ML estimates for possibly hypothetical materials (not simulated directly):

When melt-quenched amorphous In₄₀Ge₄₆Si₇As₇ is calculated with ML-r2SCAN+rVV10 (remark: a learned potential made the glass), the formation energy is 0.0 eV/atom. When melt-quenched amorphous 17.6Nb₂O₅·29.4SiO₂·28.2TiO₂·24.7HfO₂ is calculated with ML-r2SCAN+rVV10 (remark: a learned potential made the glass), the formation energy is -3.1 eV/atom. We ran ML-r2SCAN+rVV10 on melt-quenched amorphous Ti₃₉As₂₃Se₃₈ (remark: a learned potential made the glass) and found that its formation energy is -0.8 eV/atom. When amorphous Si51La49 oxide is calculated with ML-r2SCAN+rVV10 (remark: a learned potential made the glass), the formation energy is -3.4 eV/atom. We ran ML-r2SCAN+rVV10 on melt-quenched amorphous Al₁₀Sb₆Te₈₄ (remark: a learned potential made the glass) and found that its formation energy is 0.0 eV/atom. We ran ML-r2SCAN+rVV10 on amorphous Si32N51B9C8 at 2.865 g/cm³ (remark: a learned potential made the glass) and found that its formation energy is -0.9 eV/atom. When melt-quenched amorphous 69.8SiO₂·9.5Nb₂O₅·8.9B₂O₃·11.8CaO is calculated with ML-r2SCAN+rVV10 (remark: a learned potential made the glass), the formation energy is -2.9 eV/atom. When melt-quenched amorphous Ag₁₉Se₅₅S₂₆ is calculated with ML-r2SCAN+rVV10 (remark: a learned potential made the glass), the formation energy is 0.1 eV/atom. When melt-quenched amorphous Hf₃₇Y₂₃Se₄₀ is calculated with ML-r2SCAN+rVV10 (remark: a learned potential made the glass), the formation energy is -1.2 eV/atom. When a-Ni₇₅W₁₄Ti₁₁ is calculated with ML-r2SCAN meta-GGA (remark: a learned potential made the glass), the formation energy is 0.0 eV/atom. When amorphous Si79In15S6 oxide is calculated with ML-r2SCAN+rVV10 (remark: a learned potential made the glass), the formation energy is -2.7 eV/atom. When melt-quenched amorphous 37Al₂O₃·63ZnO is calculated with ML-r2SCAN+rVV10 (remark: a learned potential made the glass), the formation energy is -2.5 eV/atom. When melt-quenched amorphous 82ZrO₂·12SiO₂·6HfO₂ is calculated with ML-r2SCAN+rVV10 (remark: a learned potential made the glass), the formation energy is -3.6 eV/atom. When melt-quenched amorphous 79.5ZrO₂·12Ta₂O₅·8.4Al₂O₃ is calculated with ML-r2SCAN+rVV10 (remark: a learned potential made the glass), the formation energy is -3.5 eV/atom. When amorphous Si79Sn21 oxide is calculated with ML-r2SCAN+rVV10 (remark: a learned potential made the glass), the formation energy is -2.7 eV/atom. We ran ML-r2SCAN+rVV10 on melt-quenched amorphous 44.9Ta₂O₅·43.5SiO₂·11.6SrO (remark: a learned potential made the glass) and found that its formation energy is -3.0 eV/atom. When melt-quenched amorphous As₅₂Sb₄₈ is calculated with ML-r2SCAN+rVV10 (remark: a learned potential made the glass), the formation energy is 0.1 eV/atom. We ran ML-r2SCAN+rVV10 on melt-quenched amorphous In₂₀Se₃₆S₄₄ (remark: a learned potential made the glass) and found that its formation energy is -0.2 eV/atom. When melt-quenched amorphous Ni₆₃Al₁₇H₂₀ (density 2.574 g/cm³) is calculated with ML-r2SCAN+rVV10 (remark: a learned potential made the glass), the formation energy is 0.0 eV/atom. We ran ML-r2SCAN+rVV10 on amorphous As42Nb8S50 (remark: a learned potential made the glass) and found that its formation energy is -0.2 eV/atom. We ran ML-r2SCAN+rVV10 on amorphous Si91Zr9 oxynitride with 25% N (remark: a learned potential made the glass) and found that its formation energy is -2.5 eV/atom. When melt-quenched amorphous 31.6Ta₂O₅·44.7TeO₂·23.7HfO₂ is calculated with ML-r2SCAN+rVV10 (remark: a learned potential made the glass), the formation energy is -2.5 eV/atom. When melt-quenched amorphous Co₂₈Lu₁₀Si₃₈B₂₄ is calculated with ML-r2SCAN meta-GGA (remark: a learned potential made the glass), the formation energy is -0.2 eV/atom. When melt-quenched amorphous 81ZnO·19HfO₂ is calculated with ML-r2SCAN+rVV10 (remark: a learned potential made the glass), the formation energy is -2.1 eV/atom.